Properties predicted by machine learning for known or invented materials (not first-principles results):

ML-r2SCAN+rVV10 run on monoclinic Sb5Te7 in #12 finished: worst-axis ρ0λ = 82 ×10⁻¹⁶ Ω m²
ML-DFT-r2SCAN run on LaRh3Cd2 in P-3m1 finished: stiffness matrix element C11 = 184 GPa